Machine-learning estimates, not calculations

{"compound": "HfO2(110) (Fm-3m) covered by PtAs2(110) (Pa-3)", "method": "ML-predicted r2SCAN+rVV10", "work of separation [J/m²]": 0.98}
{"compound": "SnWO4(010) (Pnna) covered by BaAg5(11-21) (P6/mmm)", "method": "ML-predicted r2SCAN+rVV10", "remark": "this method failed a lab check: work of separation", "work of separation [J/m²]": 1.24}
{"compound": "AgInO2(01-12) (R-3m) covered by NaI(100) (Fm-3m)", "method": "ML-predicted r2SCAN+rVV10", "work of separation [J/m²]": 0.48}
{"compound": "TiSi2(001) (Fddd) covered by MnPt(110) (P4/mmm)", "method": "ML-predicted r2SCAN+rVV10", "work of separation [J/m²]": 3.61}
{"compound": "MgWO4(010) (P2/c) covered by Mo2N(001) (I41/amd)", "method": "ML-predicted r2SCAN+rVV10", "remark": "this method failed a lab check: work of separation", "work of separation [J/m²]": 1.11}
{"compound": "Ca(100) (Fm-3m) covered by Ti2N(111) (P42/mnm)", "method": "ML-predicted r2SCAN+rVV10", "work of separation [J/m²]": 1.81}
{"compound": "ThSe(100) (Fm-3m) covered by Ir3Ge7(100) (Im-3m)", "method": "ML-predicted r2SCAN+rVV10", "work of separation [J/m²]": 1.9}
{"compound": "PrOBr(001) (P4/nmm) covered by KMgF3(100) (Pm-3m)", "method": "ML-predicted r2SCAN+rVV10", "work of separation [J/m²]": 0.36}
{"compound": "Si(100) (Fd-3m) covered by BaMoO3(110) (Pm-3m)", "method": "ML-predicted r2SCAN+rVV10", "remark": "this method failed a lab check: work of separation", "work of separation [J/m²]": 2.7}
{"compound": "Fm-3m HoS(100) on P-421c Pd4Se(100)", "method": "ML-predicted r2SCAN+rVV10", "work of separation [J/m²]": 2.65}
{"compound": "MoP2(010) (Cmc21) covered by NbN(10-10) (P-6m2)", "method": "ML-predicted r2SCAN+rVV10", "work of separation [J/m²]": 0.88}
{"compound": "Pd2B(010) (Pnnm) covered by YGe(111) (Cmcm)", "method": "ML-predicted r2SCAN+rVV10", "work of separation [J/m²]": 2.39}
{"compound": "P4/mbm V3B2(201) on P4/nmm BiOI(001)", "method": "ML-predicted r2SCAN+rVV10", "remark": "this method failed a lab check: work of separation", "work of separation [J/m²]": 0.67}
{"compound": "LaOCl(001) (P4/nmm) covered by InGaAs2(100) (P-4m2) [zincblende (110)]", "method": "ML-predicted r2SCAN+rVV10", "work of separation [J/m²]": 0.36}
{"compound": "BaZnF4(010) (Cmc21) covered by PdCu3(110) (Pm-3m)", "method": "ML-predicted r2SCAN+rVV10", "remark": "this method failed a lab check: work of separation", "work of separation [J/m²]": 0.54}
{"compound": "Fm-3m LaTe(100) on Fm-3m Pt(100)", "method": "ML-predicted r2SCAN+rVV10", "work of separation [J/m²]": 3.25}